Surrogate-model predictions

| Compound | Theory | Separation work [J/m²] |
|---|---|---|
| P63/mmc Nb2AlC (0001) deposited on P63/mmc PdTe (0001) | ML-r²SCAN+rVV10 | 3.5 |
| P-3m1 Sc2C (01-11) deposited on R-3m PtTe (0001) | ML-r²SCAN+rVV10 | 1.48 |